Surrogate-model predictions

compound & system & method & result \\
\hline
alpha-Al2O3 & B on Al's site next to Sc on Al's site & ML-predicted HSE06 & charge-neutral pair binding energy 0.33 eV \\
monoclinic HfO2 & nearest-neighbor pair of a lithium interstitial and interstitial hydrogen & ML-estimated HSE06 & binding energy for all-neutral constituents 3.36 eV \\